RhIrIn7Zn7 (#99) was studied in ML-r²SCAN, where its enthalpy of formation equals -0.12 eV/atom.
Within ML-r2SCAN+D3, Ge–Si–Se glass (10 at.% Ge, 8 at.% Si and 82 at.% Se) (remark: a learned potential made the glass) is found to have an energy of formation per atom of -0.11 eV/atom.
In4GeSb2S (#82) was studied in ML-r2SCAN+rVV10, where its enthalpy of formation equals -0.23 eV/atom.
Within ML-r²SCAN, amorphous SiO2/HfO2 with an oxide layer of 75% Sc and 25% La (remark: a learned potential made the glass; this method failed a lab check; the HfO2 is largely crystalline) is found to have a ΔVt of -0.282 V.
RuV3Ti2 (#166) was studied in ML-r²SCAN, where its bulk modulus B0 equals 192 GPa.
AgPd2RhBa8 (#10) was studied in ML-r²SCAN, where its predicted band gap equals 0.00 eV.
Within ML-r2SCAN with HSE06 band edges, substitutional potassium on the barium site in Ga2Ba4O7 (#14) (remark: further charges may be stable) is found to have an ε(-/0) − Ev of 1.05 eV.
amorphous Fe59Te41 oxide was studied in ML-r²SCAN (remark: a learned potential made the glass), where its static relative permittivity εr equals 17.6.
The (001) surface of AsN2H (P212121) (from the bulk band edges) was studied in ML-r²SCAN, where its IP equals 6.53 eV.
the RuCaNd2O6(111) surface (#14) (from the bulk band edges) was studied in ML-r²SCAN (remark: 4f levels left out), where its IP equals 4.23 eV.
Within ML-r2SCAN+rVV10, the Zr2CSe(10-10) surface (#194) is found to have a vacuum work function of 3.55 eV.
Within ML-r2SCAN+rVV10 with HSE06 band edges, NdHg (100) (Pm-3m)/Mg2SiO4 (100) (Pnma) (remark: this method failed a lab check; 4f levels left out) is found to have a Schottky barrier height for electrons of 1.31 eV.
Within ML-r2SCAN+rVV10 with HSE06 band edges, HfN (100) (Fm-3m)/RbLuO2 (0001) (R-3m) (remark: this method failed a lab check) is found to have a Schottky barrier height for electrons of 4.36 eV.
Within ML-r²SCAN, Sn3RuLa3Ge2 (#111) is found to have a shear modulus μ of 29.8 GPa.
Al3Sc(111) on YVO4(110) (zircon structure) was studied in ML-r2SCAN+rVV10 (remark: this method failed a lab check), where its work of separation (WoS) equals 1.08 J/m².
Within ML-r2SCAN+rVV10, Si-Ba-O-N glass (cation ratio Si:Ba = 67:33, N/(N+O) = 0.4) (remark: a learned potential made the glass) is found to have a ΔE_form of -2.34 eV/atom.